Estimated by a model fitted to DFT

| Compound | Functional | Remark | Result |
|---|---|---|---|
| cubic Ge(111) grown on hexagonal BaAgP(0001) | surrogate r²SCAN+rVV10 | - | work per unit area to separate the interface into two free surfaces 0.9 J m-2 |
| hexagonal GaN(10-10) grown on 6H SiC(0001)A | surrogate r²SCAN+rVV10 | - | work per unit area to separate the interface into two free surfaces 3.88 J m-2 |
| tetragonal Ta2Ni(211) grown on tetragonal HfH2(101) | surrogate r²SCAN+rVV10 | - | work per unit area to separate the interface into two free surfaces 3.56 J m-2 |
| wurtzite CuI(10-10) grown on tetragonal Ba2PbO4(112) | surrogate r²SCAN+rVV10 | - | work per unit area to separate the interface into two free surfaces 0.66 J m-2 |
| α-Pa(101) grown on orthorhombic Sr3As4(110) | surrogate r²SCAN+rVV10 | this method failed a lab check: work of separation | work per unit area to separate the interface into two free surfaces 2.67 J m-2 |
| Cd(0001) in contact with ε-TaN-type TaN(10−11) | surrogate r²SCAN+rVV10 | this method has passed no lab check, and failed one on pairs that react | reversible work per unit area to separate the interface into two free surfaces 1.6 J m-2 |
| cubic InP(110) grown on monoclinic BaBiO3(111) | surrogate r²SCAN+rVV10 | - | work per unit area to separate the interface into two free surfaces 1.72 J m-2 |
| tetragonal HfH2(101) grown on CrB-type NiB(110) | surrogate r²SCAN+rVV10 | - | work per unit area to separate the interface into two free surfaces 3.4 J m-2 |
| R-3 SbI3(10-11) on P21/c TaON(100) | surrogate r²SCAN+rVV10 | - | work per unit area to separate the interface into two free surfaces 0.55 J m-2 |
| emplectite BiCuS2(001) grown on monoclinic Sb2AsS2(20-1) | surrogate r²SCAN+rVV10 | - | work per unit area to separate the interface into two free surfaces 0.35 J m-2 |
| TiSi2(001) [Fddd] grown on tetragonal CoSn2(101) | surrogate r²SCAN+rVV10 | - | work per unit area to separate the interface into two free surfaces 2.24 J m-2 |
| Pm-3n Nb3Sn(100) on P63/m Si3N4(10-10) | surrogate r²SCAN+rVV10 | this method failed a lab check: work of separation | work per unit area to separate the interface into two free surfaces 2.79 J m-2 |
| β-WP2(010) grown on tetragonal ZnF2(110) | surrogate r²SCAN+rVV10 | this method failed a lab check: work of separation | work per unit area to separate the interface into two free surfaces 0.34 J m-2 |
| tetragonal CsN3(101) grown on rhombohedral RbSmSe2(10-11) | surrogate r²SCAN+rVV10 | - | work per unit area to separate the interface into two free surfaces 0.53 J m-2 |
| cubic LaTe(100) grown on α-Ga(001) | surrogate r²SCAN+rVV10 | - | work per unit area to separate the interface into two free surfaces 1.37 J m-2 |
| tetragonal Nb5Se4(110) grown on tetragonal SrO2(001) | surrogate r²SCAN+rVV10 | this method failed a lab check: work of separation | work per unit area to separate the interface into two free surfaces 2.23 J m-2 |
| fcc Pd(100) grown on perovskite YScO3(001) | surrogate r²SCAN+rVV10 | this method failed a lab check: work of separation | work per unit area to separate the interface into two free surfaces 1.8 J m-2 |
| Hf(0001) on SrSnO3(001) (orthorhombic perovskite structure) | surrogate r²SCAN+rVV10 | this method failed a lab check: a work of adhesion's change between two substrates | reversible work per unit area to separate the interface into two free surfaces 4.68 J m-2 |
| monoclinic Nb2Se(001) grown on α-Pt2Si(112) | surrogate r²SCAN+rVV10 | - | work per unit area to separate the interface into two free surfaces 1.68 J m-2 |
| fcc Pd(100) grown on rock-salt NaI(100) | surrogate r²SCAN+rVV10 | this method failed a lab check: work of separation | work per unit area to separate the interface into two free surfaces 0.92 J m-2 |
| RuAl(110) in contact with Ta2Si(112) | surrogate r²SCAN+rVV10 | this method has passed no lab check, and failed one on pairs that react | reversible work per unit area to separate the interface into two free surfaces 4.23 J m-2 |
| rhombohedral Pd20Te7(11-20) grown on trigonal NiTe2(0001) | surrogate r²SCAN+rVV10 | - | work per unit area to separate the interface into two free surfaces 1.34 J m-2 |
| CsCl-type PrCd(100) grown on orthorhombic AlO2H(100) | surrogate r²SCAN+rVV10 | this method failed a lab check: work of separation | work per unit area to separate the interface into two free surfaces 0.74 J m-2 |
| half-Heusler VFeSb(110) grown on rhombohedral BaTiO3(11-20) | surrogate r²SCAN+rVV10 | - | work per unit area to separate the interface into two free surfaces 1.98 J m-2 |
| tetragonal CoPt(101) grown on hexagonal LaSeF(0001) | surrogate r²SCAN+rVV10 | this method failed a lab check: work of separation | work per unit area to separate the interface into two free surfaces 1.05 J m-2 |
| orthorhombic antiperovskite Sr3SiO(100) grown on cubic ZrO2(110) | surrogate r²SCAN+rVV10 | - | work per unit area to separate the interface into two free surfaces 1.04 J m-2 |
| cubic ZrRu(110) grown on orthorhombic Sb2S3(100) | surrogate r²SCAN+rVV10 | this method failed a lab check: work of separation | work per unit area to separate the interface into two free surfaces 2.51 J m-2 |
| cubic ScPd3(100) grown on bcc Ta(111) | surrogate r²SCAN+rVV10 | - | work per unit area to separate the interface into two free surfaces 4.12 J m-2 |
| hexagonal Ti(0001) grown on CsCl-type PrHg(111) | surrogate r²SCAN+rVV10 | - | work per unit area to separate the interface into two free surfaces 2.53 J m-2 |
| Fm-3m CdO(100) on F-43m InSb(100) | surrogate r²SCAN+rVV10 | - | work per unit area to separate the interface into two free surfaces 0.79 J m-2 |
| tetragonal Ba4As2O(001) grown on orthorhombic InPO4(011) | surrogate r²SCAN+rVV10 | - | work per unit area to separate the interface into two free surfaces 1.38 J m-2 |
| NiAl(110) in contact with Sn-terminated SrSnO3(010) | surrogate r²SCAN+rVV10 | this method failed a lab check: a work of adhesion's change between two substrates | reversible work per unit area to separate the interface into two free surfaces 2.03 J m-2 |